Predictions of a model fitted to DFT for real and hypothetical materials:

* amorphous boron strontium oxynitride (Sr/(B+Sr) = 0.46, N/(N+O) = 0.29): ML-r2SCAN+rVV10 (remark: a learned potential made the glass) formation energy -2.42 eV/atom
* GdVO4 (C2/c), neutral Gd vacancy, Gd-rich: ML-r2SCAN meta-GGA formation energy 15.07 eV
* Mg₁₆Cu₅Pd₄Au₁₅ (R3̄): ML-r2SCAN meta-GGA estimated band gap 0.00 eV
* SrTaMnN3 (Pm): ML-HSE06 hybrid DFT estimated band gap 1.86 eV
* PbBe4TiO7 (F-43m): ML-r2SCAN meta-GGA estimated band gap 3.37 eV
* PbGeO₃–PbTiO₃ heterointerface, coherently strained to (001)-oriented SrTiO₃: an ML model of a dielectric-dependent hybrid+SOC (remark: this method failed a lab check) hole barrier from the first layer into the second -0.36 eV
* film of Ti₂Cu₃ on AlN(101̄0): ML-r2SCAN with HSE06 band edges (remark: this method failed a lab check) electron barrier 2.40 eV
* amorphous Si49Hf29Ti22 oxynitride with 18% N: ML-r2SCAN with HSE06's shift (remark: a learned potential made the glass; this method failed a lab check) estimated Tauc gap 3.76 eV